Machine-learning estimates, not calculations

We ran ML-predicted HSE06 on C occupying one Al site and the Ba-on-Al substitution on neighbouring sites in 2H-AlN (remark: shallow levels aren't counted) and found that its thermodynamic -3/-4 level above the valence band is 5.6 eV.

We ran ML-predicted HSE06 on the H_C-Pd_C pair in diamond (C) and found that its binding energy (positive if they attract) (H_C(-1) + Pd_C(+2) → H_C–Pd_C(+1)) is 6.78 eV.

We ran surrogate r2SCAN on Mn_Ti + V_Ti complex in the -1 charge state in rutile TiO2 and found that its energy barrier for diffusion (excluding formation) is 2.06 eV.

When Si substituting for Sb paired with a Ta atom occupying a Ga site in GaSb-I is calculated with estimated HSE06, the binding energy (positive if they attract) (Fermi level at the conduction band's bottom) is 0.03 eV.

When interstitial K in the first coordination shell of Be occupying one Sc site in bixbyite Sc2O3 is calculated with ML-HSE06 (remark: shallow levels aren't counted), the transition level above valence band (+1/0) is 0.89 eV.

We ran estimated r2SCAN on ruthenium migration by the interstitial mechanism in ZrO2 (P42/nmc) (tetragonal, charge +1) and found that its rate-limiting migration barrier is 2.23 eV.

We ran surrogate r2SCAN on migration of interstitial selenium in HfO2 (Pca21) (polar orthorhombic, charge +4) and found that its hopping barrier for long-range diffusion is 2.08 eV.

We ran estimated HSE06 on a H atom at an interstitial site beside a Fe atom at an interstitial site in ZB InP and found that its binding energy (positive if they attract) (Fe_i(+1) + H_i(+1) → Fe_i–H_i(+2)) is -0.13 eV.

We ran ML-estimated DFT-HSE06 on the vanadium interstitial neighboring W substituting for Hf in zircon-type HfSiO4 (remark: shallow levels aren't counted) and found that its (3+/4+) CTL above the VBM is 1.94 eV.

We ran surrogate HSE06 on substitutional Be on the Sn site paired with substitutional Sb on the Sn site at nearest-neighbour distance in rutile SnO2 (P42/mnm) and found that its E_B (neutral) is 2.43 eV.

When interstitial Mn in charge state +2 in SiGe, ordered as zinc blende (the real alloy is random) is calculated with ML-estimated r2SCAN, the hopping barrier for long-range diffusion is 0.72 eV.

When the Re_Mg-K_i complex in MgO (Fm-3m) is calculated with ML-estimated HSE06, the binding energy (positive if they attract) (Re_Mg(-1) + K_i(+1) → Re_Mg–K_i(0)) is 0.76 eV.

We ran surrogate HSE06 on La on Hf's site next to Ta on Zr's site in Hf0.5Zr0.5O2 in hafnia's polar orthorhombic form, with Hf and Zr in alternate (001) planes (remark: shallow levels aren't counted) and found that its energy of the +1/0 transition above the valence band top is 0.57 eV.

When an interstitial Na atom with interstitial Li as its nearest neighbour in beta-Si3N4 is calculated with surrogate HSE06 (remark: shallow levels aren't counted), the ε(0/-2) referenced to the valence band edge is 5.53 eV.

When interstitial Cu next to interstitial H in alpha-Al2O3 is calculated with ML-predicted HSE06, the binding energy of the pair in charge state 0 is 1.27 eV.

When a single Al atom replacing Cu as a nearest neighbour of the Fe-on-Cu substitution in cuprite Cu2O is calculated with ML-predicted HSE06, the Fermi-level-dependent binding energy at mid-gap is 0.14 eV.

When a nearest-neighbor pair of a Zn atom occupying a Si site and Be replacing a Si atom in 4H-SiC (P63mc) is calculated with ML-HSE06 (remark: shallow levels aren't counted), the transition level for -2/-3 relative to the VBM is 1.58 eV.

We ran ML-HSE06 on the Lu_B-V_N pair in hexagonal BN (remark: shallow levels aren't counted) and found that its transition level above valence band (+2/+1) is 0.04 eV.

When Zr replacing an Y atom beside Sb at an Y site in bixbyite Y2O3 is calculated with ML-HSE06, the binding energy of the -3 complex is 0.54 eV.

We ran ML-estimated HSE06 on Si on interstitial sites in the +4 charge state in YOF (R-3m) (rhombohedral) and found that its migration barrier is 2.18 eV.

When a single Li atom replacing In directly beside one Ta atom in place of a host In atom in bixbyite In2O3 (Ia-3) is calculated with ML-estimated HSE06, the complex binding energy, Li_In(0) + Ta_In(+2) → Li_In–Ta_In(+2) is 0.52 eV.

When I on As's site next to interstitial vanadium (V, which isn't a vacancy) in zinc-blende GaAs (F-43m) is calculated with estimated HSE06 (remark: shallow levels aren't counted), the trap level E_t − E_v (3+/2+) is 0.5 eV.

When interstitially diffusing Ca with charge +2 in bulk 2H-MoS2 is calculated with surrogate HSE06, the activation energy for migration is 1.3 eV.

We ran ML-HSE06 on the nearest-neighbour pair of the P_Si substitutional defect and an extra Ni atom between lattice sites in diamond cubic Si and found that its E_B (neutral) is -0.07 eV.